Neural-network predictions for possibly hypothetical materials

Formula; Symmetry; System; Theory; Remark; Result
Li2HgVSe4; I-42m; F on Se's site, in the growth that favours it most; ML-r2SCAN with HSE06 band edges; further charges may be stable; midgap formation energy 1.35 eV
La2PCl2; P-3m1; -; ML-r2SCAN+rVV10; -; incompressibility 32.3 GPa
double perovskite Sr2YTaO6; -; W_{Ta}; ML-HSE06; further charges may be stable; (+1/0) defect level above the top of the valence band 3.97 eV
K7La2InTe4Cl8; P2/m; chlorine vacancy (V_{Cl}) diffusion, ion charge: -1, path: the easiest; ML-r2SCAN+rVV10 on a learned potential's paths; -; diffusion barrier 0.83 eV